Estimates, from a fitted model

# ML-estimated c-axis lattice constant [Å]; ML-estimated formation enthalpy [eV/atom]; ML-estimated Debye temperature [kelvins]; ML-estimated thermal conductivity [W/mK]
stannite Cu2GeMnTe4 = 12.01 -0.23 200 2.40
P42/mnm CoBi2O6 = 7.59 -1.1 350 5.5
rhombohedral Ag2Ca3O7 (R-3m, No. 166) = 14.20 -1.7 380 3.49
P-62m Ni1.4Rh0.6Si = 4.106 -0.61 390 11.3
P63/mmc V1.9Ti0.1Si0.91C = 13.97 -0.58 670 25.9
hexagonal CoIr3O8Zn (P6_3mc, No. 186) = 9.33 -1.1 350 5.1
tetragonal Sc3Si (I4/mcm, No. 140) = 7.35 -0.63 420 3.68
tetragonal FeTa1.9Nb0.1O6 (P4_2/mnm, No. 136) = 9.01 -2.7 470 3.23